Neural-network predictions for possibly hypothetical materials (not calculations):

## BaAu2P4(001) [Fddd]/La2O3(110) [Ia-3] interface
ML-r2SCAN+rVV10 with HSE06 band edges results
valence offset (film less substrate): 2.3 eV

## huntite-type neodymium gallium borate
ML-r2SCAN0 results
static dielectric constant: 12

## Ni2Ge on 4H-SiC(000-1)
ML-r²SCAN results
interface energy: 1.4 J/m²

## lithium aluminium oxide [R-3m, no. 166], V(Li) migration, ion charge: 1, path: the easiest
ML-HSE06 on a learned potential's paths results
migration barrier: 0.7 eV

## K8Ti5Si5O24(301) [I-4, no. 82], from the bulk band edges
ML-r²SCAN results
ionization potential: 6.1 eV

## praseodymium indate [Pnma, no. 62], Co(i) center, at the defect's most favorable μ limit
ML-r2SCAN with HSE06 band edges results
remark: further charges may be stable
formation energy with Fermi level in mid gap: 2.2 eV

## Rh(111) on paratellurite-type TeO2(100)
ML-r2SCAN+rVV10 with HSE06 band edges results
electron barrier: 2.1 eV

## melt-quenched amorphous GeSiPTe (atomic ratio Ge:Si:P:Te = 35:6:8:51)
ML-r2SCAN with HSE06's shift results
remark: a learned potential made the glass; this method failed a lab check
predicted Tauc gap: 0.5 eV

## AuCu2Sb2 [I4/mmm, no. 139], copper–antimony anti-site defect pair, charge: 0
ML-r²SCAN results
energy to exchange two nearby atoms: 1.3 eV

## interface of In0.8125Al0.1875As with In0.875Ga0.125As, (110) orientation, at the in-plane lattice constant of AlAs0.77Sb0.23
ML-HSE06+SOC results
remark: this method failed a lab check
hole barrier from the first layer into the second: -0.1 eV

## La2AgGa10 [I4/mmm, no. 139], Ga(i) diffusion, path: the easiest
ML-r2SCAN on a learned potential's paths results
migration barrier: 0.4 eV

## CoSn2/Ge(110) stack
ML-r2SCAN with HSE06 band edges results
remark: this method failed a lab check
electron barrier: 0.6 eV

## Zn4MnTe5 [Cm, no. 8]
ML-HSE06 results
electronic permittivity: 7.1

## MgSiTeO6 [P-31c]
ML-r2SCAN+U results
remark: without LO-TO splitting
highest zone-center phonon frequency: 808 cm⁻¹

## melt-quenched amorphous Ta–Hf–Nb–O (21.9 at.% Ta, 4.7 at.% Hf, 2.6 at.% Nb and 70.8 at.% O)
ML-r²SCAN results
remark: a learned potential made the glass
static dielectric constant: 19

## C10H18O6Zn [P2_1/c, no. 14], V(C) center
ML-r2SCAN with HSE06 band edges results
remark: further charges may be stable
transition level above valence band (+1/0): 0.7 eV

## Hf2Mn [C2/m]
ML-r²SCAN results
predicted band gap: 0.0 eV

## I in the Mo matrix (T = 900 K)
ML-r²SCAN results
free energy of segregation to grain boundaries: -1.7 eV

## CaMg8Ni4 [I4/mmm, no. 139]
ML-r²SCAN results
shear modulus: 31 GPa

## Rb3Ti2Br9 [Cmc2_1, no. 36]
ML-r2SCAN+U+rVV10 results
mean electron effective mass: 6 electron masses

## ML WSi2N4/Mg(0001) interface
ML-r2SCAN+rVV10 with HSE06 band edges results
remark: this method failed a lab check
electron barrier: 0.7 eV

## CuBiH2 [I-42d, no. 122], hydrogen–bismuth anti-site defect pair, charge: 0
ML-r2SCAN+rVV10 results
energy to exchange two nearby atoms: 2.2 eV

## Ni3MgTe4 [P-43m, no. 215]
ML-HSE06 results
predicted band gap: 0.0 eV

## Tl2Fe20Mo15Ru3 [Pm-3m, no. 221]
ML-r²SCAN results
predicted band gap: 0.0 eV